Machine-learning estimates, not calculations

At the estimated HSE06 level, the complex formed by interstitial vanadium and Hf-site P in o-HfO2 in Pca2_1 shows a binding energy (positive if they attract) (Fermi level at the conduction band's bottom) of 0.65 eV.